Approximate values from a learned model (not first-principles results):

Calculations on BSc₆Se₅ (space group C2/m, No. 12) with ML-r²SCAN yield a best-axis ρλ of 17.6 ×10⁻¹⁶ Ω m².
Calculations on YZrFe₂Ge₂N (space group Cm, No. 8) with ML-r²SCAN yield a best-axis ρλ of 28.6 ×10⁻¹⁶ Ω m².
With ML-r²SCAN, we obtain for Pd4Fe5Au2 (space group C2/m) a reflectivity at 550 nm of 59.3 %.
Calculations on I4/mcm dicobalt boride (211) with a P6₃/mcm pentatitanium trisilicide (101̄0) overlayer with ML-r²SCAN+rVV10 yield a contact potential difference of -1.20 eV.